Surrogate-model predictions for known or invented materials.

Crystal; Space group; Method; Mean phonon frequency [cm-1]
Ni4S4Sc3; Immm, #71; ML-r2SCAN; 221